Output of a DFT surrogate for possibly hypothetical materials:

compound	space group	method	predicted band gap Eg [eV]
triclinic SnZr2O6	#1	ML-HSE06	4.82
monoclinic Sr6Sb3S	#14	ML-HSE06	0.00
In2(TeO3)3	P63/m	ML-HSE06	4.91
trigonal EuPbNaF6	#163	ML-HSE06	3.32
monoclinic Ba2PN3	#6	ML-HSE06	2.47
hexagonal AlAcLiH6	#187	ML-HSE06	0.09
monoclinic CaSbNb6	#12	ML-HSE06	0.00
K2GaAlO4	I-4	ML-HSE06	5.36